formula & functional & remark & work of separation W$_{sep}$ [J/m²] \\
\hline
DyH$_{2}$(111)/CuBS$_{2}$(110) interface & ML-r2SCAN+rVV10 & this method failed a lab check & 1.20 \\
Nb$_{2}$Se(001)/PdS$_{2}$(001) interface & ML-r2SCAN+rVV10 & this method failed a lab check & 0.78 \\
P3121 BaZnO2(01-12) on Fm-3m PbSe(110) & ML-r2SCAN+rVV10 & this method failed a lab check & 0.94 \\
ilmenite-type CaSnO$_{3}$(0001)/MgAl$_{2}$C$_{2}$(0001) interface & ML-r2SCAN+rVV10 & this method failed a lab check & 0.88 \\
FeCo(110)/InF$_{3}$(01$\bar{1}$2) interface & ML-r2SCAN+rVV10 & this method failed a lab check & 1.23 \\
V(110)/Y$_{3}$TaO$_{7}$(100) interface & ML-r2SCAN+rVV10 & this method failed a lab check & 1.75 \\
Fm-3m MgS(100) on Pm-3m Ca3BiN(110) & ML-r2SCAN+rVV10 & this method failed a lab check & 0.42 \\
MnGa(110)/Y$_{3}$Al$_{5}$O$_{12}$(110) interface & ML-r2SCAN+rVV10 & this method failed a lab check & 1.54 \\
Ba$_{2}$ZnN$_{2}$(110)/Mo(110) interface & ML-r2SCAN+rVV10 & this method failed a lab check & 2.28 \\
R32 Ni3Se2(10-11) on Pm-3m SrMg(110) & ML-r2SCAN+rVV10 & this method failed a lab check & 1.84 \\
RbCaF$_{3}$(110)/CaBr$_{2}$(110) interface & ML-r2SCAN+rVV10 & this method failed a lab check & 0.70 \\
WC(10$\bar{1}$1)/RbAlF$_{4}$(001) interface & ML-r2SCAN+rVV10 & this method failed a lab check & 0.19 \\
WB$_{2}$(0001)/Ho$_{2}$O$_{2}$Se(0001) interface, lattice match 2 & ML-r2SCAN+rVV10 & this method failed a lab check & 1.90 \\
HoTl(110)/Ge(100) interface & ML-r2SCAN+rVV10 & this method failed a lab check & 2.01 \\
NiAl(111)/BaTiF$_{6}$(11$\bar{2}$0) interface & ML-r2SCAN+rVV10 & this method failed a lab check & 0.59 \\
NiS(02$\bar{2}$1)/Sr$_{2}$Ta$_{2}$O$_{7}$(010) interface & ML-r2SCAN+rVV10 & this method failed a lab check & 0.53 \\